Estimated by a model fitted to DFT

ML-r2SCAN+rVV10 predicts that R-3m RbPrSe2(0001) on F-43m CuI(111)B has an ideal work of separation of 0.49 J/m².

ML-r2SCAN+rVV10 predicts that Pb(001) on top of PtSi(111) (remark: this method has passed no lab check, and failed one on pairs that react) has an ideal work of separation of 1.4 J/m².

ML-r2SCAN+rVV10 predicts that Nb3B2(110) [P4/mbm] grown on Y5Si3(10-10) [P63/mcm] has an ideal work of separation of 4.11 J/m².

ML-r2SCAN+rVV10 predicts that Ag(111) on LaInO3(100) (orthorhombic perovskite structure) (remark: this method failed a lab check: a work of adhesion's change between two substrates) has an ideal work of separation of 0.95 J/m².

ML-r2SCAN+rVV10 predicts that Fm-3m NaCl(100) on I-4 ZnAl2Se4(001) has an ideal work of separation of 0.5 J/m².

ML-r2SCAN+rVV10 gives P63/mmc Lu(10-10) on P63/mmc NbSe2(0001) an ideal work of separation of 2.87 J/m².

ML-r2SCAN+rVV10 predicts that Ti9Se2(010) [Pbam] grown on SrF2(110) [Fm-3m] (remark: this method failed a lab check: work of separation) has an ideal work of separation of 0.66 J/m².

ML-r2SCAN+rVV10 gives TiN(100) [Fm-3m] grown on Fe3Al(100) [Fm-3m] an ideal work of separation of 4.1 J/m².

ML-r2SCAN+rVV10 gives ZrTe2(0001) [P-3m1] grown on KHoS2(0001) [R-3m] (remark: this method failed a lab check: work of separation) an ideal work of separation of 0.3 J/m².

ML-r2SCAN+rVV10 gives YbPd(111) [Pm-3m] grown on MgV2O6(001) [C2/m] (remark: this method failed a lab check: work of separation) an ideal work of separation of 1.76 J/m².

ML-r2SCAN+rVV10 predicts that Pt2Si(101) [I4/mmm] grown on TiO2(101) [P42/mnm] (remark: this method failed a lab check: work of separation) has an ideal work of separation of 0.85 J/m².

ML-r2SCAN+rVV10 predicts that Ta3B2(100) [P4/mbm] grown on GeTe(110) [Fm-3m] (remark: this method failed a lab check: work of separation) has an ideal work of separation of 2.79 J/m².

ML-r2SCAN+rVV10 gives La(100) [Fm-3m] grown on In(001) [I4/mmm] an ideal work of separation of 1.99 J/m².

ML-r2SCAN+rVV10 predicts that CoGa(110) [Pm-3m] grown on ErAs(100) [Fm-3m] has an ideal work of separation of 1.82 J/m².

ML-r2SCAN+rVV10 predicts that NdPt2(111) [Fd-3m] grown on ZrRh3(110) [Pm-3m] has an ideal work of separation of 4.09 J/m².

ML-r2SCAN+rVV10 predicts that P42/mnm IrO2(101) on C2/c Ba2ZnO3(001) (remark: this method failed a lab check: work of separation) has an ideal work of separation of 1.57 J/m².

ML-r2SCAN+rVV10 gives P63/mcm Ti5Si3(10-11) on P63/mmc Pt2B(0001) an ideal work of separation of 4.39 J/m².

ML-r2SCAN+rVV10 gives PdCu3(100) [Pm-3m] grown on ZnAl2S4(100) [Fd-3m] (remark: this method failed a lab check: work of separation) an ideal work of separation of 1.45 J/m².

ML-r2SCAN+rVV10 predicts that Al(100) [Fm-3m] grown on Gd2Ti2O7(100) [Fd-3m] (remark: this method failed a lab check: work of separation) has an ideal work of separation of 1.37 J/m².

ML-r2SCAN+rVV10 predicts that I4/mcm Zr2Si(101) on P4/mmm NbRu(110) has an ideal work of separation of 4.45 J/m².

ML-r2SCAN+rVV10 predicts that YPt2(100) [Fd-3m] grown on MoO3(100) [Pnma] (remark: this method failed a lab check: work of separation) has an ideal work of separation of 3.25 J/m².

ML-r2SCAN+rVV10 predicts that Rh(110) [Fm-3m] grown on MnF2(100) [P42/mnm] (remark: this method failed a lab check: work of separation) has an ideal work of separation of 0.85 J/m².

ML-r2SCAN+rVV10 predicts that CsPbCl3(100) [Pm-3m] grown on ZnS(100) [F-43m] has an ideal work of separation of 0.7 J/m².

ML-r2SCAN+rVV10 predicts that P63/mmc Ti2AlC(0001) on Pm-3m HfRu(100) has an ideal work of separation of 5.07 J/m².